These calculated values have been blurred a little, so none is exact.

With approximate r2SCAN+rVV10 with HSE06 band edges, the conduction band offset (AlInP2 relative to Sr2Nb2O7) for the AlInP2(100) [zincblende (110)]/Sr2Nb2O7(010) interface is 1.93 eV.
For the conduction band offset (Ba4Sb2O relative to BaTe) of the Ba4Sb2O(101)/BaTe(100) interface, approximate r2SCAN+rVV10 with HSE06 band edges yields -0.17 eV.
The conduction band offset (Fe3Al2Si3 relative to Ge4As2Te7) for the Fe3Al2Si3(001)/Ge4As2Te7(0001) interface, according to approximate r2SCAN+rVV10 with HSE06 band edges, is 0.40 eV.
Approximate r2SCAN+rVV10 with HSE06 band edges conduction band offset (CdTe relative to MoTe2) for F-43m CdTe(111)B on P63/mmc MoTe2(0001): about 0.5 eV.
The predicted conduction band offset (LaAlO3 relative to SrO2) for the cubic LaAlO3(100)/SrO2(001) interface, using approximate r2SCAN+rVV10 with HSE06 band edges, is about -0.4 eV.
The approximate r2SCAN+rVV10 with HSE06 band edges value of the conduction band offset (ZrO2 relative to Bi2Se3) for the t-ZrO2(101)/Bi2Se3(0001) interface is about 2.47 eV.
Within the approximate r2SCAN+rVV10 with HSE06 band edges approximation, the conduction band offset (MgPdF6 relative to Gd2Ti2O7) for the MgPdF6(01-12)/Gd2Ti2O7(100) interface (remark: 4f levels left out) takes the value -3.36 eV.
The approximate r2SCAN+rVV10 with HSE06 band edges number for the conduction band offset (BN relative to NbFeSb) of the hexagonal BN(0001)/NbFeSb(110) interface is 1.5 eV.
System: the Mg2V2O7(001)/MgF2(100) interface; functional: approximate r2SCAN+rVV10 with HSE06 band edges; conduction band offset (Mg2V2O7 relative to MgF2): about -3.22 eV.
Going by approximate r2SCAN+rVV10 with HSE06 band edges, the conduction band offset (GeO2 relative to CuAlSe2) for the tetragonal GeO2(110)/CuAlSe2(101) interface should be about -2.27 eV.
For the Sr2Ge(100)/La2SiO5(10-1) interface, we find the approximate r2SCAN+rVV10 with HSE06 band edges conduction band offset (Sr2Ge relative to La2SiO5) to be about -1.55 eV.
